Learned estimates of DFT results for real and hypothetical materials:

## ScTl₁₄Bi₃S₂₀ (P2/c, #13), 300 K
ML-r²SCAN+rVV10 results
isotope-pure lattice thermal conductivity (LTC): 0.52 W/m-K